Wherever a method is named below, the value is a machine-learned estimate of what it would give, not a calculation or measurement. Some random noise has been added.

Note on the W (110)/orthorhombic perovskite-structured YAlO3 (010) stack with S at 3/4 monolayer coverage between the layers (remark: this method failed a lab check: a work of adhesion's change between two substrates): interfacial work of separation with ML-r2SCAN+rVV10 is 0.82 J m-2.
The interface segregation energy for In at a site normally held by Si at the Si (111) face beneath a layer of Li (remark: an idealized interface), according to ML-r²SCAN, is -1.6 eV.
Note on Pt at an interstitial site at the interface of TaB2 (AlB2 type) on Si (100) (remark: an idealized interface): segregation energy per dopant atom with ML-r²SCAN is about -2.27 eV.
Next is substitutional sulfur next to the hafnium interstitial in Ge, where ML-HSE06 puts the binding energy (positive if they attract) (between neutral defects) at 1.85 eV.
With exchange and correlation described by ML-HSE06, the pairing energy (neutral pair from neutral constituents, energy cost of separating the pair) for the Ti–Ti complex (Tiᵢ–Ti_Si) in elemental silicon is 1.5 eV.
ML-r²SCAN | the Bi (0001)/MoN-terminated δ-MoN-structured MoN (11-20) stack with 5.4 N atoms per square nanometre between the layers (remark: not checked against measurements) | relaxed interfacial work of separation | about 0.36 J m-2
The ML-r²SCAN prediction for the interfacial segregation energy (energy at the preferred interface site, taking the semiconductor interior as zero) of substitutional P on the Si site in the interfacial region of Er (hcp)/Si (111) (remark: an idealized interface) is -0.9 eV.
For the trap binding energy (last interstitial only, all species neutral, positive if trapped) for the BiV complex in diamond-cubic germanium with an interstitial Zr atom attached, the ML-HSE06 value is 2.5 eV.
